ML estimates for possibly hypothetical materials:

[ML-r2SCAN with HSE06 band edges] Ba2InO3F (space group P4/nmm), Ir on F's site (remark: further charges may be stable): (0/-1) CTL above the VBM = 1.71 eV